Q: What does ML-r2SCAN give for FeSi2Cr [#216]?
A: The intraband plasma frequency is 2.68 eV.

Task: estimate the ML-r2SCAN+rVV10 with HSE06 band edges result for α-In2Se3 monolayer (tetrahedral In down)/VS2 (remark: this method failed a lab check).
Answer: n-type SBH 1.28 eV

Task: estimate the ML-r2SCAN+rVV10 with HSE06 band edges result for arsenene monolayer/TaSe2 (remark: this method failed a lab check).
Answer: n-type SBH 1.68 eV

Task: estimate the ML-r2SCAN with HSE06's shift result for (GeO2)0.6(HfO2)0.4 glass (remark: a learned potential made the glass; this method failed a lab check).
Answer: predicted optical band gap (Tauc) 4.95 eV

Task: estimate the ML-vdW-DF-cx result for YSe2 [#129].
Answer: formation enthalpy -1.65 eV/atom

Q: What does ML-r2SCAN+rVV10 with HSE06 band edges give for the trigonal SrZn2P2(0001)/orthorhombic Rb2PtS2(001) heterojunction?
A: The valence band offset ΔEv (positive if lower in Rb2PtS2) is -0.68 eV.

Task: estimate the ML-PBEsol result for Li2PdGe [#216].
Answer: bulk modulus K 85 GPa

Task: estimate the ML-HSE06 result for a H_i center in Ca2GaCN [#11] (remark: further charges may be stable).
Answer: (0/+) donor level above the valence band 1.12 eV

Q: What does ML-r2SCAN+rVV10 give for BaWO4(001) covered by Ga(010) (remark: this method failed a lab check)?
A: The separation work is 0.48 J m⁻².

Q: What does ML-r2SCAN+rVV10 with HSE06 band edges give for the zircon-type ZrSiO4(100)/trigonal CaMg2As2(10-11) heterojunction?
A: The valence band offset ΔEv (positive if lower in CaMg2As2) is -4.60 eV.

Q: What does ML-r2SCAN+rVV10 give for orthorhombic CsPbBr3(010) covered by CaCu5-type ThIr5(0001) (remark: this method failed a lab check)?
A: The ideal work of separation (W_sep) is 1.39 J m⁻².

Task: estimate the ML model of a learned potential result for amorphous Sb55La27Ga18 oxide.
Answer: mass density (ρ) 5.02 g/cm3

Task: estimate the ML-r2SCAN+rVV10 result for amorphous In18Se45Sb37 (remark: a learned potential made the glass).
Answer: mass density (ρ) 5.65 g/cm3

Q: What does ML-r2SCAN give for BaTiZnSnS6 [#129]?
A: The effective mass of electrons is 0.61 m_e.

Task: estimate the ML-r2SCAN+D3 result for Ge18Si25Te57 glass (at.%) (remark: a learned potential made the glass).
Answer: predicted band gap excluding tail states 1.19 eV

Q: What does ML-r2SCAN+rVV10 give for LiCl(110) covered by Sb(0001) (remark: this method failed a lab check)?
A: The separation work is 0.22 J m⁻².